# Output of a DFT surrogate for known or invented materials

With ML-r2SCAN with HSE06 band edges, we obtain for a nitrogen atom occupying an oxygen lattice site (N_O) in orthorhombic Au₂O₃ (Fdd2) (remark: further charges may be stable) an E(−/0) - E_VBM of 2.1 eV.

With ML-r2SCAN with HSE06 band edges, we obtain for a scandium atom occupying a lanthanum lattice site (Sc_La) in tetragonal PdLa₂BaO₅ (P4/mbm) (remark: further charges may be stable) an E(−/0) - E_VBM of 3.4 eV.

With ML-r2SCAN with HSE06 band edges, we obtain for Tb on Ge's site in GeO2 (Pbcn) (remark: further charges may be stable; 4f levels left out) an E(−/0) - E_VBM of 1.3 eV.

With ML-HSE06 hybrid DFT, we obtain for a fluorine atom occupying an oxygen lattice site (F_O) in monoclinic GeS₂O₆ (P2₁/c) (remark: further charges may be stable) an E(−/0) - E_VBM of 4.3 eV.

Calculations on Fe on Al's site in Al6Sb4O19 (P43) with ML-HSE06 hybrid DFT (remark: further charges may be stable) yield an E(−/0) - E_VBM of 3.4 eV.

Calculations on a lanthanum antisite on the bismuth site (La_Bi) in monoclinic Bi₂La₄O₉ (P2₁/c) with ML-HSE06 hybrid DFT (remark: further charges may be stable) yield an E(−/0) - E_VBM of 3.2 eV.

Calculations on a cadmium monovacancy (V_Cd) in monoclinic Zn₇Cd₁₀Si₁₆TcP₃₇ (C2) with ML-HSE06 hybrid DFT (remark: further charges may be stable) yield an E(−/0) - E_VBM of 0.3 eV.

Calculations on hydrogen at an interstitial site (Hᵢ) in alpha-W₂HfO₈ with ML-HSE06 hybrid DFT (remark: further charges may be stable) yield an E(−/0) - E_VBM of 4.7 eV.

Calculations on a nitrogen atom occupying an oxygen lattice site (N_O) in orthorhombic perovskite InPrO₃ with ML-HSE06 hybrid DFT (remark: further charges may be stable; 4f levels left out) yield an E(−/0) - E_VBM of 1.9 eV.

Calculations on a palladium atom occupying a magnesium lattice site (Pd_Mg) in tetragonal ordered Mg₀.₂₅Cd₀.₅Zn₀.₂₅Se (I-4) with ML-r2SCAN+rVV10 with HSE06 band edges (remark: further charges may be stable) yield an E(−/0) - E_VBM of 1.6 eV.

Calculations on a magnesium atom occupying a gallium lattice site (Mg_Ga) in monoclinic Ga₂O₃ (C2/m) with ML-r2SCAN meta-GGA (remark: further charges may be stable) yield an E(−/0) - E_VBM of 1.1 eV.

Calculations on a nitrogen atom occupying an oxygen lattice site (N_O) in triclinic TcSi₂₄O₄₇ (P1) with ML-r2SCAN with HSE06 band edges (remark: further charges may be stable) yield an E(−/0) - E_VBM of 1.8 eV.

With ML-r2SCAN with HSE06 band edges, we obtain for a zinc atom occupying a silicon lattice site (Zn_Si) in orthorhombic BeSiN₂ (Pna2₁) (remark: further charges may be stable) an E(−/0) - E_VBM of 1.4 eV.

With ML-r2SCAN with HSE06 band edges, we obtain for a carbon atom occupying an arsenic lattice site (C_As) in tetragonal Ga₂CuAsS₂ (I-4m2) (remark: further charges may be stable) an E(−/0) - E_VBM of 0.1 eV.

With ML-DD-RSH-CAM, we obtain for an indium atom occupying a cadmium lattice site (In_Cd) in tetragonal SnCdP₂ (I-42d) (remark: further charges may be stable) an E(−/0) - E_VBM of 1.6 eV.

With ML-HSE06 hybrid DFT, we obtain for a sulfur atom occupying an oxygen lattice site (S_O) in triclinic Ba₂P₂TeO₉ (P-1) (remark: further charges may be stable) an E(−/0) - E_VBM of 3.9 eV.

Calculations on a selenium monovacancy (V_Se) in cubic ordered Cu₃Ta₀.₅Nb₀.₅Se₄ (F-43m) with ML-DD-RSH-CAM (remark: further charges may be stable) yield an E(−/0) - E_VBM of 2.5 eV.

Calculations on a nitrogen atom occupying an oxygen lattice site (N_O) in orthorhombic WLu₂O₆ (P2₁2₁2₁) with ML-HSE06 hybrid DFT (remark: further charges may be stable) yield an E(−/0) - E_VBM of 2.2 eV.

Calculations on an antimony monovacancy (V_Sb) in tetragonal Sn₂InNaSb₄ (I-4) with ML-HSE06 hybrid DFT (remark: further charges may be stable) yield an E(−/0) - E_VBM of 0.1 eV.

With ML-DD-RSH-CAM, we obtain for a magnesium atom occupying an indium lattice site (Mg_In) in orthorhombic AlGaInSb₃ (Imm2) (remark: further charges may be stable) an E(−/0) - E_VBM of 0.0 eV.

Calculations on an yttrium monovacancy (V_Y) in rhombohedral MgYKSeS₂ (R3m) with ML-r2SCAN with HSE06 band edges (remark: further charges may be stable) yield an E(−/0) - E_VBM of 0.9 eV.

Calculations on Al on Ge's site in BaGe4O9 (P321) with ML-HSE06 hybrid DFT (remark: further charges may be stable) yield an E(−/0) - E_VBM of 1.2 eV.

With ML-r2SCAN+rVV10 with HSE06 band edges, we obtain for interstitial P in SbPO3 (P21/c) (remark: further charges may be stable) an E(−/0) - E_VBM of 2.6 eV.

Calculations on an actinium atom occupying a scandium lattice site (Ac_Sc) in orthorhombic ScCuSrSe₂S (Cmcm) with ML-r2SCAN with HSE06 band edges (remark: further charges may be stable) yield an E(−/0) - E_VBM of 2.0 eV.